ML-r2SCAN meta-GGA predicts that Ta<sub>8</sub>B<sub>2</sub>Mo<sub>2</sub>N<sub>7</sub> (space group Fd-3m) has an electron-phonon resistivity at 300 K of 63 uOhm cm.
ML-PBEsol + SOC predicts that CuCo<sub>2</sub>Se<sub>4</sub> (space group P4/mmm) has an electron-phonon resistivity at 300 K of 65 uOhm cm.
ML-PBEsol + SOC predicts that Cu<sub>4</sub>MnTe<sub>4</sub> (space group P-3m1) has an electron-phonon resistivity at 300 K of 56 uOhm cm.
ML-r2SCAN meta-GGA gives Zr3Cr2Ga4S9 (space group P-3m1) an electron-phonon resistivity at 300 K of 129 uOhm cm.
ML-PBEsol + SOC gives CaPdSi2 (space group Cmcm) an electron-phonon resistivity at 300 K of 21.6 uOhm cm.
ML-r2SCAN meta-GGA gives HfPdCu (space group I4mm) an electron-phonon resistivity at 300 K of 12.4 uOhm cm.
ML-r2SCAN meta-GGA predicts that La<sub>6</sub>CoGeMo<sub>3</sub>As<sub>11</sub> (space group P3m1) has an electron-phonon resistivity at 300 K of 123 uOhm cm.
ML-r2SCAN meta-GGA gives Y<sub>3</sub>In<sub>2</sub>Cu<sub>3</sub>Te<sub>5</sub>Pt<sub>4</sub> (space group P-3m1) an electron-phonon resistivity at 300 K of 55 uOhm cm.
ML-r2SCAN meta-GGA gives Zr5N2 (space group C2/c) an electron-phonon resistivity at 300 K of 118 uOhm cm.
ML-r2SCAN meta-GGA gives Ga<sub>3</sub>Ir (space group P6<sub>3</sub>cm) an electron-phonon resistivity at 300 K of 53 uOhm cm.
ML-DFT (PBEsol) predicts that Pd2Al (space group P-62c) has an electron-phonon resistivity at 300 K of 12.4 uOhm cm.
ML-DFT (PBEsol) predicts that Ga<sub>2</sub>B (space group I4/mmm) has an electron-phonon resistivity at 300 K of 7.8 uOhm cm.
ML-r2SCAN meta-GGA predicts that Nd4In3AuC8 (space group R3) has an electron-phonon resistivity at 300 K of 65 uOhm cm.
ML-r2SCAN meta-GGA gives UHg<sub>2</sub> (space group P6/mmm) an electron-phonon resistivity at 300 K of 71 uOhm cm.
ML-r2SCAN meta-GGA predicts that TaCr (space group Cmmm) has an electron-phonon resistivity at 300 K of 14.8 uOhm cm.
ML-r2SCAN meta-GGA gives YOsB<sub>2</sub> (space group Pnma) an electron-phonon resistivity at 300 K of 165 uOhm cm.
ML-r2SCAN meta-GGA gives Pt<sub>2</sub>Al<sub>3</sub> (space group P-3m1) an electron-phonon resistivity at 300 K of 6.5 uOhm cm.
ML-r2SCAN meta-GGA gives Sr<sub>2</sub>Y<sub>4</sub>SiGe<sub>3</sub>N<sub>4</sub> (space group I-4) an electron-phonon resistivity at 300 K of 70 uOhm cm.
ML-r2SCAN meta-GGA predicts that Tl5CeSe4 (space group C2/m, monoclinic) has an electron-phonon resistivity at 300 K of 142 uOhm cm.
ML-r2SCAN meta-GGA gives Ba<sub>5</sub>SrAu<sub>5</sub> (space group C2/m) an electron-phonon resistivity at 300 K of 57 uOhm cm.
ML-r2SCAN meta-GGA predicts that Mg<sub>3</sub>Pd<sub>2</sub>Ga (space group Fd-3m) has an electron-phonon resistivity at 300 K of 14.5 uOhm cm.
ML-PBEsol + SOC gives La<sub>15</sub>Zn<sub>10</sub>Cu<sub>12</sub>Ni<sub>8</sub> (space group P2/m) an electron-phonon resistivity at 300 K of 109 uOhm cm.
ML-DFT (PBEsol) predicts that Y<sub>4</sub>Ag<sub>2</sub>InGa (space group R-3m) has an electron-phonon resistivity at 300 K of 53 uOhm cm.
ML-r2SCAN meta-GGA predicts that Be6Al2BN5 (space group I4/m) has an electron-phonon resistivity at 300 K of 20.4 uOhm cm.
ML-r2SCAN meta-GGA gives Ti<sub>10</sub>Nb<sub>5</sub>Ge<sub>9</sub>B<sub>3</sub> (space group Cmmm) an electron-phonon resistivity at 300 K of 64 uOhm cm.
ML-PBEsol + SOC predicts that Mg<sub>5</sub>Sc<sub>5</sub>Al<sub>2</sub>Ag<sub>4</sub>Au<sub>4</sub> (space group P-1) has an electron-phonon resistivity at 300 K of 43.7 uOhm cm.
ML-r2SCAN meta-GGA predicts that YPd<sub>4</sub>Ge (space group Cmmm) has an electron-phonon resistivity at 300 K of 18.6 uOhm cm.
ML-r2SCAN meta-GGA gives LaAgSb<sub>2</sub> (space group P4/nmm) an electron-phonon resistivity at 300 K of 28.6 uOhm cm.
ML-r2SCAN meta-GGA predicts that Ti<sub>5</sub>Nb<sub>2</sub> (space group P4mm) has an electron-phonon resistivity at 300 K of 95 uOhm cm.
ML-r2SCAN meta-GGA gives YSi2 (space group I4/mmm) an electron-phonon resistivity at 300 K of 20.5 uOhm cm.
ML-r2SCAN meta-GGA gives Dy3SiS2 (space group Immm) an electron-phonon resistivity at 300 K of 18.6 uOhm cm.
ML-DFT (PBEsol) predicts that BaTbMn<sub>2</sub>O<sub>6</sub> (space group Cmmm) has an electron-phonon resistivity at 300 K of 29.0 uOhm cm.